# Values estimated by a neural network for known or invented materials (not simulated directly)

[ML-r²SCAN] ordered Na0.125Li0.875Cl (space group No. 225): shear modulus G = 20 GPa